Estimated by a model fitted to DFT

1. Ba$_2$ZnN$_2$(110) (I4/mmm) on Mg$_3$Nb$_6$O$_{11}$(01-12) (P-3m1): ML-r2SCAN+rVV10 work of separation 2.03 J/m2